{"formula": "Ca1 Cu1 Ni1 Te3", "sg": "P2_1/m", "xc": "ML-r²SCAN", "bulk elastic modulus [GPa]": 37}
{"formula": "Eu2 O5 Te1", "sg": "Aem2", "xc": "an ML model of an optimally tuned hybrid with spin-orbit coupling", "estimated band-gap energy [eV]": 3.2}
{"formula": "stack with a mixed oxide of magnesium (50%) and vanadium (50%) between amorphous SiO2 and amorphous HfO2", "xc": "ML-r²SCAN", "remark": "a learned potential made the glass; this method failed a lab check; the HfO2 is largely crystalline", "change in threshold voltage [V]": -0.20}
{"formula": "Co2 Cr1 Fe1", "sg": "Ama2", "xc": "ML-r²SCAN", "bulk resistivity at room temperature [uOhm cm]": 25}
{"formula": "B8 Co20 Dy1 Hf7 Zn4(100) surface", "sg": "Pnma", "xc": "ML-r²SCAN", "E_vac − E_F [eV]": 4.2}
{"formula": "Hf1 Mg4 N4", "sg": "P-1", "xc": "ML-r²SCAN", "ε_∞ (r2SCAN)": 5.3}
{"formula": "Fm-3m KF(100) on P-3m1 Pr2O2S(01-11)", "xc": "ML-r²SCAN+rVV10 with HSE06 band edges", "remark": "4f levels left out", "band offset VBM(KF) − VBM(Pr2O2S) [eV]": -4.0}
{"formula": "Zn0.9375Cd0.0625Te/ZnTe on CdSe(001)", "xc": "ML-HSE06 + SOC", "remark": "this method failed a lab check", "band offset CBM(ZnTe) − CBM(Zn0.9375Cd0.0625Te) [eV]": 0.1}
{"formula": "Ba1 La8 N16 Zr7", "sg": "P-1", "xc": "ML-r²SCAN", "modulus of rigidity (G) [GPa]": 100}
{"formula": "Ag1 Cd2 In1 S4", "sg": "I-42m", "case": "Mn(In) center, growth conditions giving the lowest defect formation energy", "xc": "ML-r²SCAN+rVV10 with HSE06 band edges", "remark": "further charges may be stable", "defect formation energy E^f for a mid-gap Fermi level [eV]": 0.5}
{"formula": "AgHf/a-Al2O3 interface", "xc": "ML-r²SCAN", "remark": "a learned potential made the glass", "ideal work of separation with unrelaxed surfaces [J/m2]": 1.5}
{"formula": "In3AlP4", "sg": "P-43m", "case": "Mn on In's site", "xc": "ML-r²SCAN with HSE06 band edges", "remark": "further charges may be stable", "E(0/−) - E_VBM [eV]": 0.5}
{"formula": "N2 O7 V1", "sg": "I4/mcm", "xc": "ML-r²SCAN+U", "valence-band hole effective mass [m0]": 9}
{"formula": "Sn2 Th1 Ti1(001) surface", "sg": "I4_1/amd", "xc": "ML-r²SCAN", "E_vac − E_F [eV]": 3.7}
{"formula": "Cd1 F6 Gd1 Na1", "sg": "P3", "xc": "ML-HSE06", "estimated band-gap energy [eV]": 7.5}
{"formula": "B2Ru2O7", "sg": "Fd-3m", "xc": "ML-r²SCAN", "valence-band hole effective mass [m0]": 2.4}
{"formula": "TiRh6Al", "sg": "P4/mmm", "xc": "ML-r²SCAN", "bulk elastic modulus [GPa]": 245}
{"formula": "PbFCl-type LaSF(001) with a hexagonal WC(11-20) overlayer", "xc": "ML-r²SCAN+rVV10 with HSE06 band edges", "remark": "this method failed a lab check", "E_c − E_F at the interface [eV]": -0.1}
{"formula": "amorphous Nb50Si41Zr9 oxide", "xc": "ML-r²SCAN+rVV10", "remark": "a learned potential made the glass", "ΔE_f [eV per atom]": -2.9}
{"formula": "amorphous Al52Sc26Si22 oxide", "xc": "ML-r²SCAN+rVV10", "remark": "a learned potential made the glass", "ΔE_f [eV per atom]": -3.3}
{"formula": "Bi1 Lu3 Se2", "sg": "P-3m1", "xc": "ML-r²SCAN+rVV10", "estimated band-gap energy [eV]": 0.0}
{"formula": "Ge1 Se1", "sg": "Cc", "case": "Se(Ge) center", "xc": "ML-DD-RSH-CAM", "remark": "further charges may be stable", "E(0/−) - E_VBM [eV]": 0.6}
{"formula": "Nb(110) on B-ended AlB2(0001) (aluminium diboride structure)", "xc": "ML-r²SCAN+rVV10", "remark": "this method failed a lab check", "ideal work of separation (W_sep) [J/m2]": 5.5}
{"formula": "MgSnPd2", "sg": "P63mc", "xc": "ML-r²SCAN", "average linear thermal expansivity at T = 300 K [10⁻⁶/K]": 15}